Estimated by a model fitted to DFT

HfZrO4 (space group Pc), Ga on Hf's site next to P on Zr's site, an ordered alloy by ML-predicted HSE06 hybrid DFT (remark: shallow levels aren't counted) -> transition level above valence band (-2/-4) 5.08 eV
2H-WS2, Ga_S–Be_W by surrogate HSE06 hybrid DFT (remark: shallow levels aren't counted) -> transition level above valence band (+1/0) 0.46 eV
Si-I, Si_i–Cu_i by ML-estimated HSE06 hybrid DFT (remark: shallow levels aren't counted) -> transition level above valence band (+2/+1) 0.12 eV
hexagonal BN, V_N–Re_B by ML-estimated HSE06 hybrid DFT (remark: shallow levels aren't counted) -> transition level above valence band (0/-1) 4.05 eV
β-Si3N4 (space group P63/m), B on Si's site next to Te on N's site by ML-estimated HSE06 hybrid DFT (remark: shallow levels aren't counted) -> transition level above valence band (+2/+1) 0.51 eV
zincite (ZnO), Cr_i–Te_O by ML-estimated HSE06 hybrid DFT (remark: shallow levels aren't counted) -> transition level above valence band (+1/0) 2.38 eV
rutile GeO2, Ti_Ge–N_O by surrogate HSE06 hybrid DFT (remark: shallow levels aren't counted) -> transition level above valence band (+5/+3) 0.33 eV
4H-SiC (space group P63mc), F on C's site next to F on C's site by ML-predicted HSE06 hybrid DFT (remark: shallow levels aren't counted) -> transition level above valence band (+2/0) 2.15 eV
InGaZnO4 (space group P2/m), Hf on Zn's site next to S on O's site, an ordered alloy by surrogate HSE06 hybrid DFT (remark: shallow levels aren't counted) -> transition level above valence band (+4/+2) 0.61 eV
corundum (Al2O3), Re_Al–Ca_Al by surrogate HSE06 hybrid DFT (remark: shallow levels aren't counted) -> transition level above valence band (-2/-3) 7.81 eV
monoclinic ZrO2 (space group P21/c), Cl on O's site next to interstitial Cu by estimated HSE06 hybrid DFT (remark: shallow levels aren't counted) -> transition level above valence band (+3/+2) 2.06 eV
monoclinic HfO2 (space group P21/c), Re_Hf–Hf_O by ML-HSE06 hybrid DFT (remark: shallow levels aren't counted) -> transition level above valence band (+1/0) 3.85 eV
wurtzite GaN (space group P63mc), F on N's site next to Nb on Ga's site by surrogate HSE06 hybrid DFT (remark: shallow levels aren't counted) -> transition level above valence band (+3/+2) 1.29 eV
hafnon (HfSiO4), Re_Hf–Mo_Hf by ML-HSE06 hybrid DFT (remark: shallow levels aren't counted) -> transition level above valence band (+4/+3) 1.76 eV
fluorite CeO2, Si_O–Sc_Ce by ML-predicted HSE06 hybrid DFT (remark: shallow levels aren't counted) -> transition level above valence band (+1/-1) 2.56 eV
zinc-blende SiGe (space group F-43m), As on Si's site next to interstitial Na, an ordered alloy by ML-estimated HSE06 hybrid DFT (remark: shallow levels aren't counted) -> transition level above valence band (+2/0) 0.85 eV
CaF2 (space group Fm-3m), interstitial Li next to interstitial N by ML-predicted HSE06 hybrid DFT (remark: shallow levels aren't counted) -> transition level above valence band (+2/+1) 3.13 eV
bixbyite In2O3 (space group Ia-3), Fe_i–Ca_In by ML-estimated HSE06 hybrid DFT (remark: shallow levels aren't counted) -> transition level above valence band (+2/+1) 1.34 eV
rhombohedral LaAlO3 (space group R-3c), Sc on La's site next to Sn on Al's site by ML-predicted HSE06 hybrid DFT (remark: shallow levels aren't counted) -> transition level above valence band (+1/0) 4.89 eV
cubic Y2O3, C_Y–As_O by ML-predicted HSE06 hybrid DFT (remark: shallow levels aren't counted) -> transition level above valence band (-2/-4) 5 eV
anatase TiO2 (space group I41/amd), S_O–Br_O by surrogate HSE06 hybrid DFT (remark: shallow levels aren't counted) -> transition level above valence band (+5/+3) 1.94 eV
cubic BAs (space group F-43m), Ga on As's site next to interstitial C by ML-predicted HSE06 hybrid DFT (remark: shallow levels aren't counted) -> transition level above valence band (+2/0) 0.08 eV
alpha-quartz SiO2 (space group P3221), K_i–P_O by ML-predicted HSE06 hybrid DFT (remark: shallow levels aren't counted) -> transition level above valence band (+3/+2) 0.64 eV
hexagonal La2O3 (space group P-3m1), Na_La–Mn_La by surrogate HSE06 hybrid DFT (remark: shallow levels aren't counted) -> transition level above valence band (-1/-2) 1.88 eV